Hf$_2$Ni$_2$Pd$_2$InRu (P-4m2) / ML-r2SCAN / estimated energy gap 0.00 eV
hafnium silicate–Pt$_3$Ta interface / ML-r2SCAN (remark: a learned potential made the glass) / W$_{sep}$ (unrelaxed) 1.09 J/m^2
YAg$_2$Al$_2$ (I4/mmm) / ML-r2SCAN / formation enthalpy -0.32 eV/atom
C49-TiSi2 on β-Ga2O3(-201) / ML-r2SCAN / interface energy E$_{int}$ -1.79 J/m^2
SrCa$_4$LaPd$_{16}$PtRh (R3m) / ML-r2SCAN / estimated energy gap 0.00 eV
Ag$_7$AlAs$_{12}$ (R-3) / ML-r2SCAN (remark: without LO-TO splitting) / highest-frequency Γ mode without LO–TO splitting 281 cm-1
Ra$_6$Sb$_3$ICl$_2$ (C2) / ML-HSE06 / estimated energy gap 1.59 eV
LiCdPO$_4$ (Cmcm) / ML-r2SCAN (remark: without LO-TO splitting) / highest-frequency Γ mode without LO–TO splitting 1090 cm-1
amorphous Ge$_{40}$Sb$_5$Se$_{55}$ / ML-r2SCAN+D3 (remark: a learned potential made the glass) / formation energy -0.15 eV/atom
Hf2Zr2O (P-3) / ML-r2SCAN / shear modulus 71 GPa
amorphous P$_6$S$_5$Sb$_5$Te$_{84}$ / ML-r2SCAN+rVV10 (remark: a learned potential made the glass) / formation energy 0.12 eV/atom
baghdadite (Ca$_3$ZrSi$_2$O$_9$), point defect Y$_{\mathrm{Zr}}$ / ML-r2SCAN with HSE06 band edges (remark: further charges may be stable) / (0/1−) acceptor level above the valence band 1.38 eV